# Estimates from a network trained on simulations for materials that may not exist

| formula | space group | system | theory | remark | result |
|---|---|---|---|---|---|
| Si$_{0.68}$La$_{0.18}$Ca$_{0.14}$O$_{1.77}$ glass | - | - | ML-r²SCAN | a learned potential made the glass | total dielectric constant (electronic + ionic) 8 |
| (310)-oriented AgZnCr$_4$Se$_8$ surface | F$\bar{4}$3m | - | ML-r²SCAN | - | F adsorption energy (r2SCAN) -0.4 eV |
| BaSm$_2$PtO$_5$ | P4/mbm | Hf-for-Sm substitution (Hf$_\text{Sm}$) | ML-r2SCAN with HSE06 band edges | further charges may be stable; 4f levels left out | transition level ε(+/0) measured from the VBM 2.9 eV |
| Lu2In3P5 | Fm-3m | - | ML-r2SCAN+rVV10 | - | formation energy from the elements -0.7 eV/atom |
| K$_3$ScSi$_2$O$_7$ | P$\bar{4}$m2 | neutral missing O atom (v$_\text{O}$), O-rich | ML-r²SCAN | - | formation energy 6.0 eV |
| Y$_2$Lu$_4$Nb$_2$C$_9$ | C2/m | - | ML-r²SCAN | - | electrical resistivity at 300 K 69 uOhm cm |
| KSc$_3$Se$_4$ | R$\bar{3}$m | - | ML-r²SCAN | - | estimated band gap E$_g$ 0.0 eV |
| Ta$_2$TcO$_7$ | I$\bar{4}$m2 | at 300 K | ML-r²SCAN | - | k$_L$ (no isotope scattering) 9 W m⁻¹ K⁻¹ |
| LiCd$_2$InS$_4$ | Cm | - | ML-r²SCAN | - | r2SCAN-calculated ε$_{inf}$ 5.1 |
| Ni2Ga3 on Si(001), with segregated Ga | - | - | ML-r²SCAN | - | interface energy E$_{int}$ 0.9 J m⁻² |
| La$_3$Ta$_5$Mo$_2$C$_5$ | Cm | - | ML-r²SCAN | - | plasma frequency ω$_p$ 2.7 eV |
| Pd2Ga on diamond(001) | - | - | ML-r2SCAN with HSE06 band edges | this method failed a lab check | Φ$_{Bn}$ 4.5 eV |